Estimates, from a fitted model

For each compound: ML-estimated energy gap [eV]; ML-estimated formation enthalpy [eV/atom]; ML-estimated atomic volume [Å³]
K0.4Rb0.6InO2 = 3.64, -1.9, 15.1
MnHgGe₂N₄ = 1.73, -0.13, 12.8
CaZrSe₃ (space group Pnma) = 1.31, -1.8, 25
Cs2SnBr0.11Cl5.89 = 4.55, -1.8, 31
Ho3Ta0.2Nb0.8O7 = 3.91, -3.7, 13.1
BeSbF₆ = 5.37, -2.7, 13.9
Ce₀.₈₃Sm₀.₁₇O₁.₉ = 3.16, -3.8, 13.6
CdAg2SnS4 = 1.82, -0.43, 24
Ge₄C = 0.99, 0.16, 17.8
Cs₀.₂₅Rb₀.₇₅I = 5.72, -1.7, 49
CaPb(PSe₄)₂ = 1.83, -0.56, 27
HoFe₀.₆₉Cr₀.₃₁O₃ = 1.91, -3.0, 11.3
ZrBr₁.₈₈₁₆Ta₀.₀₃₈₄ = 0.99, -1.5, 26
Cd₀.₂₄Zn₀.₇₆O = 2.67, -1.7, 12.9
Eu₃In₁.₆Al₀.₄P₄ = 0.55, -1.1, 25
CsB₅HgO₉ = 3.64, -2.4, 13.2
SnRuS = 0.77, -0.43, 18.0
Ba₃P₂ (space group I4₁/acd) = 1.07, -1.2, 35
RbBaHoSe₃ = 2.93, -2.1, 32
LiMgTe₂O₆ = 4.06, -1.8, 13.1
BaTe₀.₈₅Se₀.₁₅S₃ = 2.15, -1.1, 28
BaLa₂CdS₅ = 2.64, -2.1, 25
ordered SrSb₀.₅As₁.₅ = 0.81, -0.8, 27
KNb₃(SO₆)₂ = 3.43, -2.3, 14.5